{"formula": "glassy Si27.7Ta3.6Y1.7O67", "xc": "ML-HSE", "remark": "a learned potential made the glass", "predicted energy gap including band tails [eV]": 5.57}
{"formula": "TaY4RbO9(001) surface", "sg": "P21/m", "case": "from the bulk band edges", "xc": "ML-HSE", "IP [eV]": 5.15}
{"formula": "glassy Si22.2Sc9.1Ta5.1O49.7N14", "xc": "ML-r²SCAN", "remark": "a learned potential made the glass", "formation energy per atom (ΔE_f) [eV/atom]": -2.63}
{"formula": "SnZrO3(001) surface", "sg": "Pnma", "case": "from the bulk band edges", "xc": "ML-HSE", "IP [eV]": 5.41}